formula, functional, remark, n-type SBH [eV]
P4/mmm NbIr(101) on R-3m Bi2Te2S(0001), ML-r2SCAN+rVV10 with HSE06 band edges, this method failed a lab check, -0.7
"P21/c MoO2(10-1) on P42/mnm ZnSb2O6(100), fit 3", ML-r2SCAN+rVV10 with HSE06 band edges, this method failed a lab check, -0.3
Fm-3m Au(111) on Cm AlGa3N4(010) [wurtzite (11-20)], ML-r2SCAN+rVV10 with HSE06 band edges, this method failed a lab check, 1.7
tetragonal germanium dioxide (110) covered by orthorhombic dimolybdenum carbide (010), ML-r2SCAN+rVV10 with HSE06 band edges, this method failed a lab check, 0.4
gallium selenide (0001) [P63/mmc] covered by tetragonal MnIr(110), ML-r2SCAN+rVV10 with HSE06 band edges, this method failed a lab check, 0.6
tetragonal InGaAs2(001) [zincblende (100)] covered by bcc niobium(110), ML-r2SCAN+rVV10 with HSE06 band edges, this method failed a lab check, 0.1
"chalcopyrite silver indium telluride (110) covered by cubic hafnium nitride (100), coincidence cell 2", ML-r2SCAN+rVV10 with HSE06 band edges, this method failed a lab check, 0.2
orthorhombic strontium stannate (010) covered by tetragonal manganese aluminum (001), ML-r2SCAN+rVV10 with HSE06 band edges, this method failed a lab check, 0.1
P63/mmc ZrNi3(10-10) on Fm-3m LiF(100), ML-r2SCAN+rVV10 with HSE06 band edges, this method failed a lab check, 4.8
rhombohedral IGZO(11-20) covered by hexagonal LaCu2(10-11), ML-r2SCAN+rVV10 with HSE06 band edges, this method failed a lab check, -0.1
columbite calcium metaniobate (010) covered by cubic neodymium monoselenide (100), ML-r2SCAN+rVV10 with HSE06 band edges, this method failed a lab check; 4f levels left out, 0.6
cubic potassium bromide (100) covered by cubic TmAu(100), ML-r2SCAN+rVV10 with HSE06 band edges, this method failed a lab check; 4f levels left out, 0.6
rock-salt magnesium oxide (100) covered by A15 trichromium silicide (100), ML-r2SCAN+rVV10 with HSE06 band edges, this method failed a lab check, 2.7
"orthorhombic germanium selenide (001) covered by fcc platinum(111), coincidence cell 3", ML-r2SCAN+rVV10 with HSE06 band edges, this method failed a lab check, 0.9
cubic boron phosphide (110) covered by rhombohedral molybdenum diboride (10-14), ML-r2SCAN+rVV10 with HSE06 band edges, this method failed a lab check, 1.2
I4/mmm NbPd3(112) on Pnma Mg2SiO4(100), ML-r2SCAN+rVV10 with HSE06 band edges, this method failed a lab check, 3.0
tetragonal lithium cyanamide (101) covered by cubic iron(111), ML-r2SCAN+rVV10 with HSE06 band edges, this method failed a lab check, 2.0
tetragonal terbium oxytelluride (102) covered by cubic scandium trialuminide (110), ML-r2SCAN+rVV10 with HSE06 band edges, this method failed a lab check; 4f levels left out, 0.3
cubic Cu3VS4(100) covered by cubic Cu3Au(100), ML-r2SCAN+rVV10 with HSE06 band edges, this method failed a lab check, 0.5
tetragonal zinc fluoride (101) covered by hexagonal palladium silicide (10-10), ML-r2SCAN+rVV10 with HSE06 band edges, this method failed a lab check, 1.5
rhombohedral cadmium cyanamide (01-12) covered by tantalum nitride (10-10) [P-62m], ML-r2SCAN+rVV10 with HSE06 band edges, this method failed a lab check, 1.5
trigonal CaZn2P2(0001) covered by tetragonal yttrium disilicide (001), ML-r2SCAN+rVV10 with HSE06 band edges, this method failed a lab check, 1.1
Pnma NiGe(101) on P-43m Cu3TaTe4(100), ML-r2SCAN+rVV10 with HSE06 band edges, this method failed a lab check, 0.7
β-BeO2H2(001) covered by face-centered cubic silver(100), ML-r2SCAN+rVV10 with HSE06 band edges, this method failed a lab check, 2.4
cubic indium oxide (110) covered by tetragonal tin(100), ML-r2SCAN+rVV10 with HSE06 band edges, this method failed a lab check, -0.3
tetragonal silver aluminum selenide (110) covered by hexagonal molybdenum mononitride (10-10), ML-r2SCAN+rVV10 with HSE06 band edges, this method failed a lab check, 0.7
"cubic sodium bromide (100) covered by bcc niobium(100), coincidence cell 2", ML-r2SCAN+rVV10 with HSE06 band edges, this method failed a lab check, 0.7
"P4/mbm V3B2(100) on Fm-3m MgO(100), fit 2", ML-r2SCAN+rVV10 with HSE06 band edges, this method failed a lab check, 2.3
I4/mmm TiAl3(101) on R-3m RbHoO2(10-14), ML-r2SCAN+rVV10 with HSE06 band edges, this method failed a lab check; 4f levels left out, 0.9
rhombohedral aluminum fluoride (10-14) covered by hexagonal Zr3Al3C5(0001), ML-r2SCAN+rVV10 with HSE06 band edges, this method failed a lab check, 3.0
Cmcm CrB(111) on P-31m Li2ZrF6(20-21), ML-r2SCAN+rVV10 with HSE06 band edges, this method failed a lab check, 2.4
monoclinic magnesium metagermanate (110) covered by cubic iron(100), ML-r2SCAN+rVV10 with HSE06 band edges, this method failed a lab check, 0.5